Estimates for ideal, clean interfaces

Cmcm ZrSi2(021) on I41md NbP(001) by ML-predicted r²SCAN+rVV10 → work of separation 3.58 J/m²
cubic BaS (100) on top of emplectite BiCuS<sub>2</sub> (001) by ML-predicted r²SCAN+rVV10 → work of separation 0.56 J/m²